According to ML-r2SCAN+rVV10, trigonal ClCs3F2 [P-3m1] has a SOC-corrected cohesive energy of 3.62 eV per atom. According to ML-r2SCAN+rVV10, Sc6Ce2SbS3 [P4/mmm] has a SOC-corrected cohesive energy of 5.13 eV per atom. According to ML-r²SCAN, monoclinic BiGa6Sr [C2/m] has a SOC-corrected cohesive energy of 2.68 eV per atom. At the ML-r²SCAN level, tetragonal B3Hf6HgPd6Pt12 [I4/mmm] shows a SOC-corrected cohesive energy of 5.94 eV per atom. According to ML-r²SCAN, hexagonal CMn2 [P6_3/mmc] has a SOC-corrected cohesive energy of 4.63 eV per atom. At the ML-r²SCAN level, tetragonal InPd9Sb2 [P4/mmm] shows a SOC-corrected cohesive energy of 4.11 eV per atom. According to ML-r²SCAN, cubic Ba2LaRh2Ru4Sb12 [Im-3] has a SOC-corrected cohesive energy of 4.10 eV per atom. According to ML-r²SCAN, orthorhombic Ti8VW10Zr [Pmm2] has a SOC-corrected cohesive energy of 6.22 eV per atom. According to ML-r²SCAN, monoclinic HfTaZn4 [C2/m] has a SOC-corrected cohesive energy of 3.36 eV per atom. According to ML-r²SCAN, orthorhombic In3LaMgRh [Pmma] has a SOC-corrected cohesive energy of 3.57 eV per atom. At the ML-r²SCAN level, CsBa4NaHfAl2O10 [Pc] shows a SOC-corrected cohesive energy of 5.72 eV per atom. According to ML-r2SCAN+rVV10, Tl2Sc2HfTe6 [C2/m] has a SOC-corrected cohesive energy of 3.88 eV per atom. According to ML-r²SCAN, cubic GaMgTe [F-43m] has a SOC-corrected cohesive energy of 2.56 eV per atom. According to ML-r²SCAN, orthorhombic Ca2HfInY2 [Pmma] has a SOC-corrected cohesive energy of 3.58 eV per atom. According to ML-r²SCAN, triclinic Ag12FeMnPd10 [P1] has a SOC-corrected cohesive energy of 3.61 eV per atom. At the ML-r²SCAN level, orthorhombic CIrMgPd [Amm2] shows a SOC-corrected cohesive energy of 5.19 eV per atom.